{"compound": "AlCdGa₂SiTeSe₄", "space_group": "I4/m", "system": "Te monovacancy (VTe)", "method": "ML-DD-RSH-CAM", "remark": "further charges may be stable", "(0/−1) thermodynamic transition level above the valence band edge [eV]": 1.73}
{"compound": "ZrSn7S16", "space_group": "Immm", "system": "Li on Sn's site", "method": "ML-HSE06", "remark": "further charges may be stable", "(0/−1) thermodynamic transition level above the valence band edge [eV]": 0.57}
{"compound": "BaAl₂O(BO₃)₂", "space_group": "R32", "system": "K-for-Ba substitution (KBa)", "method": "ML-HSE06", "remark": "further charges may be stable", "(0/−1) thermodynamic transition level above the valence band edge [eV]": 0.58}
{"compound": "Mg₃WN₄", "space_group": "Pmn2₁", "system": "Ni-for-Mg substitution (NiMg)", "method": "ML-DD-RSH-CAM", "remark": "further charges may be stable", "(0/−1) thermodynamic transition level above the valence band edge [eV]": 4.23}